Machine-learning estimates for possibly hypothetical materials:

tetragonal ZrCa2O3 (space group P4/mmm)
functional: ML-r²SCAN
ΔHf: -3.0 eV per atom